According to ML-DFT-r2SCAN, BiPdPO<sub>6</sub> (P312, trigonal) has an optical dielectric constant of 7.20.
According to ML-r²SCAN+U and HSE06, AgNiGaF<sub>6</sub> (P-31c, trigonal) has an optical dielectric constant of 2.25.
According to ML-DFT-HSE06, Ba<sub>4</sub>SiP<sub>4</sub> (P-42<sub>1</sub>c, tetragonal) has an optical dielectric constant of 7.56.
According to ML-r²SCAN0, Sc<sub>3</sub>Re<sub>5</sub>O<sub>22</sub> (R-3, rhombohedral) has an optical dielectric constant of 2.70.